ML estimates for materials that may not exist (not simulated directly)

Task: estimate the ML-r²SCAN result for trigonal BaYAgF6 [P-31c, trigonal].
Answer: predicted slope of E_g versus the natural logarithm of volume 0.56 eV

Q: What does ML-r2SCAN+rVV10 give for orthorhombic Ba7Ag14Ge14Au [Imm2, orthorhombic]?
A: The net magnetic moment μ is 0.000 μB/atom.

Task: estimate the ML-r²SCAN result for Ag2Sr3F8 [C2/m].
Answer: volume per atom 18.2 Å3/atom

Q: What does ML-r2SCAN+rVV10 give for triclinic S13H20Br2N4Ni [P-1, triclinic]?
A: The density of states effective mass of holes is 7.4 mₑ.